| crystal | space group | system | method | remark | result |
|---|---|---|---|---|---|
| CuMgAs4O12 | C2/c | - | ML-r2SCAN | - | electron density of states mass 9.7 m_e |
| ZnMn2O5 | Pbam | - | ML-r2SCAN+U shifted to the HSE06 gap | - | onset of direct absorption at 10 per μm 3.65 eV |
| InWO | #166 | - | ML-r2SCAN | - | states at Fermi level 0.293 per eV per atom |
| Co5RhZn6 | #65 | - | ML-r2SCAN | - | states at Fermi level 0.475 per eV per atom |
| Ca2MgO3 | Cmc21 | (310) surface | ML-r2SCAN | - | tensile surface stress averaged over directions 0.32 N/m |
| La2CrGa7CoNiSn | #25 | - | ML-r2SCAN | - | interband ε2 (1 eV) 32.8 |
| Cs3Pb2NiBr9 | #164 | - | ML-r2SCAN+rVV10 | - | hole mass (along c) 0.67 m_e |
| Pb5(PN4)3I | #176 | - | ML-r2SCAN with spin–orbit coupling | - | conduction spin splitting 0.0 meV |
| ScTaV2B4 | P2/m | - | ML-r2SCAN | - | reflectance (550 nm) 50.7 % |
| Sr3TaNbZnO9 | #11 | - | ML-r2SCAN shifted to the HSE06 gap | - | Abbe number 32.5 |
| Ta14NbSi | #65 | - | ML-r2SCAN | - | absorption of a small sphere in water (400 to 700 nm) 15.9 μm²/μm³ |
| Sr3Ca2Pd10 | P6/mmm | - | ML-r2SCAN | - | interband ε2 (3 eV) 10.5 |
| Sc8Ga4Si3C | #82 | - | ML-r2SCAN+rVV10 | - | states at Fermi level 0.299 per eV per atom |
| BiAlTe | #62 | - | ML-r2SCAN+rVV10 | - | estimated gap slope with log volume 2.28 eV |
| MnGa2S4 | #82 | (101) facet | ML-r2SCAN | - | filled surface states above valence top 0.498 eV |
| Sr8PtTi2O14 | C2 | - | ML-r2SCAN | - | highest polar longitudinal frequency 706 cm-1 |
| Ba2Ni3Ga5 | #72 | - | ML-r2SCAN | - | highest plasma frequency 3.09 eV |
| Re(0001) on HfO2(210) (polar orthorhombic hafnia structure) | - | - | ML-r2SCAN+rVV10 | this method failed a lab check | work of adhesion (at most twice the metal's surface energy) 1.57 J/m² |
| GdOs4Cu4 | P42/n | - | ML-r2SCAN | - | mean interband ε2 from 800 to 2500 nm 44.6 |
| SnSb(PO4)3 | #161 | - | ML-r2SCAN | - | density 3.72 g/cm³ |
| K6O(SO4)2 | #225 | - | ML-r2SCAN | - | strongest infrared line's intensity 3521 km/mol |
| Nb4Ag3 | #139 | - | ML-r2SCAN | - | resistivity times mean free path 11.9 ×10⁻¹⁶ Ω m² |
| MnSn2CO8 | #65 | - | ML-r2SCAN+U | - | formation energy with spin-orbit coupling -1.68 eV/atom |
| Pr2Cu5Al5 | #47 | - | ML-r2SCAN | - | density 5.95 g/cm³ |